Neural-network predictions for real and hypothetical materials (not first-principles results).

crystal & space group & functional & conduction spin splitting coefficient α [eV Å] \\
\hline
Rh$_{3}$Sc$_{2}$Br$_{2}$Cl$_{3}$O$_{5}$ & #2 & ML-r²SCAN with spin–orbit coupling & 0.0000 \\